Task: estimate the ML-DFT-HSE06 result for hafnium tungsten oxide (HfWO5) (P-1).
Answer: optical dielectric constant 4.42

Q: What does ML-r2SCANh give for B1 La2 N3 (C2/c)?
A: The optical dielectric constant is 6.49.

Q: What does ML-DFT-r2SCAN give for C10H20ClNO3 (Cc)?
A: The optical dielectric constant is 2.36.

Q: What does ML-DFT-r2SCAN give for CsK7Sr3B2F20 (I4/mmm)?
A: The optical dielectric constant is 1.93.

Q: What does ML-DFT-HSE06 give for strontium magnesium oxide (Sr3MgO6) (P2_1/c)?
A: The optical dielectric constant is 3.11.

Task: estimate the ML-DFT-HSE06 result for potassium manganese telluride (K2MnTe2) (Pmn2_1).
Answer: optical dielectric constant 4.30

Task: estimate the ML-DFT-HSE06 result for B1 Ba2 Cl1 O3 (P-3m1).
Answer: optical dielectric constant 2.85

Task: estimate the ML-DFT-r2SCAN result for lithium iron titanium oxide (LiFeTi2O6) (R3).
Answer: r2SCAN-calculated ε_inf 5.84

Q: What does ML-r2SCAN and HSE06 give for barium calcium zirconium oxide (BaCa7Zr12O32) (Cm)?
A: The optical dielectric constant is 3.60.

Task: estimate the ML-DFT-r2SCAN result for cesium rubidium scandium fluoride (Cs2RbScF6) (Fm-3m).
Answer: optical dielectric constant 2.19

Task: estimate the ML-DFT-HSE06 result for lead cadmium uranium oxide (Pb2CdUO8) (Cmmm).
Answer: optical dielectric constant 4.89

Q: What does ML-DFT-r2SCAN give for Fe3Se4S2 (P63/m)?
A: The r2SCAN-calculated ε_inf is 18.6.

Q: What does ML-DFT-r2SCAN give for beryllium zinc indium oxide (Be2ZnInO5) (P2/c)?
A: The optical dielectric constant is 4.79.

Q: What does ML-DFT-r2SCAN give for Ga1 P1 S1 Zn1 (R3m)?
A: The r2SCAN-calculated ε_inf is 7.18.

Q: What does ML-DFT-HSE06 give for B1 Ba2 C3 Cl3 O5 (R3)?
A: The optical dielectric constant is 2.66.

Q: What does ML-DFT-HSE06 give for thorium thallium iron phosphide (Th3Tl3Fe12P47) (Im-3)?
A: The optical dielectric constant is 17.5.

Q: What does ML-r2SCAN and r2SCAN+rVV10 give for B1 Be4 P1 S4 (I-4)?
A: The optical dielectric constant is 5.78.

Q: What does ML-DFT-r2SCAN give for calcium thulium oxide (Ca2Tm2O5) (P4_122)?
A: The r2SCAN-calculated ε_inf is 3.52.

Task: estimate the ML-DFT-r2SCAN result for Zn3Al2Si6O18 (Cccm).
Answer: r2SCAN-calculated ε_inf 2.41

Q: What does ML-r2SCAN and HSE06 give for platinum vanadium oxide (PtVO4) (Pmc2_1)?
A: The optical dielectric constant is 7.23.

Task: estimate the ML-r2SCAN and r2SCAN+rVV10 result for strontium arsenide (Sr3As2) (Cmcm).
Answer: optical dielectric constant 7.54

Q: What does ML-DFT-r2SCAN give for barium lutetium fluoride (BaLuF5) (C2/c)?
A: The optical dielectric constant is 2.39.

Q: What does ML-r2SCANh give for Ag2 S5 Se9 Si1 Zn11 (Cm)?
A: The optical dielectric constant is 5.87.

Q: What does ML-DFT-HSE06 give for SrGa2O4 (Pnma)?
A: The optical dielectric constant is 3.84.